# Learned estimates of DFT results for possibly hypothetical materials (not simulated directly)

trigonal Cr₄PrTa (No. 164); ML-r²SCAN; product of resistivity and mean free path 31 ×10⁻¹⁶ Ω m²
orthorhombic Ba₂La₃As₃Pd₂O₁₅ (No. 65); ML-r2SCAN+U shifted to the HSE06 gap; optical birefringence (λ → ∞) 0.07
tetragonal Ni₁₁CuCoGe₃S₆ (No. 123); ML-r2SCAN+rVV10; cohesion energy calculated with SO coupling 4.5 eV atom⁻¹
orthorhombic SnO (No. 31); ML-r2SCAN+rVV10 shifted to the HSE06 gap; refractive index at a wavelength of 589 nm 2.7
trigonal InMn₃Ca₂P₄ (No. 162); ML-r2SCAN+rVV10; calculated density 4.0 g cm⁻³
tetragonal Si₇H₄SN₁₀ (No. 115); ML-r2SCAN with spin–orbit coupling; energy separation of the spin-split valence bands 0.0 meV
cubic AgRe₂Cr₃ (No. 213); ML-r²SCAN; absorptive part of the interband relative permittivity at 0.5 eV 71
rhombohedral TaNp₂Cs₃Br₁₈ (No. 166); ML-r2SCAN+rVV10; electron effective mass in the ab plane 6 m_0